Machine-learning estimates, not calculations

| compound | system | theory | fixed-charge binding energy for Ta_Hf(+1) + Cr_i(+1) → Ta_Hf–Cr_i(+2) [eV] |
|---|---|---|---|
| monoclinic HfO2 | interstitial Cr as a nearest neighbour of Ta on the Hf sublattice | ML-predicted HSE06 | -0.1 |